# Neural-network predictions for possibly hypothetical materials (not calculations)

Task: estimate the ML-r2SCAN meta-GGA result for orthorhombic CaMgGeO4 (space group Pnma, #62) (absolute temperature 300 K).
Answer: lattice thermal conductivity κ_pure of isotopically pure material 7.0 W/m·K

Task: estimate the ML-r2SCAN meta-GGA result for rhombohedral Ca3MoO6 (space group R-3, #148).
Answer: direction-averaged phonon thermal conductivity of the isotopically pure crystal at 300 K from the Boltzmann transport equation with r2SCAN 6.7 W/m·K